Surrogate-model predictions

θ-aluminum(III) oxide (#12), Hf interstitial migration, q=+1 by ML-predicted DFT (r2SCAN) → migration barrier 1.42 eV